Machine-learning estimates, not calculations

crystal; functional; remark; ideal work of separation (W_sep) [J/m2]
Fm-3m TbAs(100) on Fm-3m BaSe(100); ML-r2SCAN+rVV10; this method failed a lab check: work of separation; 0.61
P213 CoSi(100) grown on Fm-3m Ag(100); ML-r2SCAN+rVV10; -; 2.24
I4/mmm Pt2Si(112) grown on P4/mmm FePt(101); ML-r2SCAN+rVV10; -; 3.1
Fd-3m Ge(111) grown on Fm-3m HoN(100); ML-r2SCAN+rVV10; -; 1.28
P63/mmc Tm(10-11) grown on C2/m TaTe2(20-1); ML-r2SCAN+rVV10; -; 2.22
Pm-3m LuMg(110) grown on F-43m TmNiSb(110); ML-r2SCAN+rVV10; this method failed a lab check: work of separation; 2.38
P63/mmc Hf(0001) on Pnma BaI2(100); ML-r2SCAN+rVV10; this method failed a lab check: work of separation; 0.89
Fd-3m ZnAl2S4(100) grown on Pnma Sr3SiO(010); ML-r2SCAN+rVV10; -; 2.22
Pm-3m CoGa(110) on Pm-3m Ti3AlC(100); ML-r2SCAN+rVV10; -; 3.55
P-3m1 Nd2O2Se(0001) grown on P63/mmc MnTe(10-10); ML-r2SCAN+rVV10; -; 0.56
Pm-3m Ni3Si(110) grown on Pm-3m TiTc(110); ML-r2SCAN+rVV10; -; 4.89
I41/amd YSi2(103) grown on Fddd RuGa2(001); ML-r2SCAN+rVV10; this method failed a lab check: work of separation; 2.33